monoclinic BaYP2O8 (C2/m) was studied in ML-HSE06, where its refractive index equals 1.8. orthorhombic AlHgNd3S7 (Cmcm) was studied in ML-r2SCAN and HSE06, where its refractive index equals 2.5. Sr2AgP (R-3m) was studied in ML-HSE06, where its refractive index equals 3.0. monoclinic CuHVO4 (C2) was studied in ML-HSE06, where its refractive index equals 2.0. monoclinic C10H6N8 (P2_1/c) was studied in ML-r²SCAN, where its refractive index equals 1.8. orthorhombic Ca3BCAsCl2 (Pnma) was studied in ML-HSE06, where its refractive index equals 2.2. Within ML-HSE06, monoclinic SnK3O6 (P2_1/c) is found to have a refractive index of 1.60. Within ML-r2SCAN and r2SCAN+rVV10, cubic Cs3SbSe3 (P2_13) is found to have a refractive index of 2.0. Within ML-r2SCAN+U+rVV10 and HSE06, triclinic CoBiF6 (P-1) is found to have a refractive index of 1.7. Within ML-r²SCAN, monoclinic Ca5RaO6 (C2/m) is found to have a refractive index of 1.9. Within ML-r2SCAN and r2SCAN+rVV10, triclinic AlNdZnTeS3 (P-1) is found to have a refractive index of 2.5. monoclinic ZnCu2SiTe2S2 (C2) was studied in ML-HSE06, where its refractive index equals 2.8. BiGaN2 (Pna21) was studied in ML-HSE06, where its refractive index equals 2.8. monoclinic NbScSe4 (P2/c) was studied in ML-HSE06, where its refractive index equals 3.4. tetragonal Sr6GaP5O20 (I-4c2) was studied in ML-r²SCAN, where its refractive index equals 1.63. Within ML-HSE06, triclinic Nb6Fe4Mn3O24 (P-1) is found to have a refractive index of 2.2. Within ML-HSE06, monoclinic AlAuP2Se6 (C2) is found to have a refractive index of 2.7. Within ML-HSE06, Cs2ZnFe(CN)6 (Fm-3m) is found to have a refractive index of 1.7. Within ML-r²SCAN, rhombohedral CaGeF6 (R-3) is found to have a refractive index of 1.40. Within ML-r²SCAN, Ti2GePb3O9 (P63) is found to have a refractive index of 2.4. tetragonal NiCa2SO6 (I4/m) was studied in ML-HSE06, where its refractive index equals 1.9. Within ML-HSE06, of the electrons alone, at long wavelengths, rhombohedral Mo2Ca3O9 (R-3c) is found to have a refractive index of 2.0. cubic NbNaO3 (Fd-3m) was studied in ML-r2SCANh, of the electrons alone, at long wavelengths, where its refractive index equals 2.1. Within ML-r2SCAN and r2SCAN+rVV10, MgIn2Se4 (R-3m) is found to have a refractive index of 2.5. Within ML-r2SCAN, of the electrons alone, at long wavelengths, monoclinic TaYO4 (P2/c) is found to have a refractive index of 2.1. triclinic C15H13N3 (P-1) was studied in ML-HSE06, where its refractive index equals 1.8. Within ML-r2SCAN+U and HSE06, tetragonal Zn4Mn9P12Br2O47 (I4/mmm) is found to have a refractive index of 1.7. Within ML-r2SCANh, of the electrons alone, at long wavelengths, monoclinic Sn2Ca2As3P (C2) is found to have a refractive index of 3.0. tetragonal RuNa2F6 (P4_2/mnm) was studied in ML-HSE06, where its refractive index equals 1.47. Within ML-r2SCAN+U and HSE06, PdZn2Sb2(PO4)6 (R-3) is found to have a refractive index of 1.8. monoclinic NiAgLaF6 (C2) was studied in ML-r2SCAN+U and HSE06, where its refractive index equals 1.52. rhombohedral W2Y2NdLi2KO12 (R3) was studied in ML-HSE06, of the electrons alone, at long wavelengths, where its refractive index equals 2.0.